# Surrogate-model predictions for real and hypothetical materials (not simulated directly)

With ML-DFT (r2SCAN), we obtain for ErHg2 (P6322) a plasma energy of 3.92 eV.
Calculations on Sc4AuSiOs (Cmcm) with ML-DFT (r2SCAN) yield a plasma energy of 2.27 eV.
Calculations on GaIrZr (Cmcm) with ML-DFT (r2SCAN) yield a plasma energy of 4.19 eV.
With ML-DFT (r2SCAN), we obtain for GaPt3Pd2 (C2/m) a plasma energy of 4.25 eV.
Calculations on La24In6GePt5 (I-4m2) with ML-DFT (r2SCAN) yield a plasma energy of 1.35 eV.
Calculations on AlAuMgCa (Cc) with ML-DFT (r2SCAN) yield a plasma energy of 4.23 eV.
Calculations on Sn2Au2Sr3 (C2/m) with ML-DFT (r2SCAN) yield a plasma energy of 3.16 eV.
Calculations on Ag10Sc6Te6As (Cccm) with ML-r2SCAN+rVV10 yield a plasma energy of 2.16 eV.
Calculations on ScSr4S5 (I4/mmm) with ML-DFT (r2SCAN) yield a plasma energy of 1.88 eV.
Calculations on Al6HfMg2 (P6/mmm) with ML-r2SCAN, from the Fermi surface yield an average plasma frequency of 5.80 eV.
With ML-DFT (r2SCAN), we obtain for Cu3Pt4Mn (I4/mmm) a plasma energy of 4.50 eV.
Calculations on Y5Ir4Si10 (P4/mbm) with ML-DFT (r2SCAN) yield a plasma energy of 2.93 eV.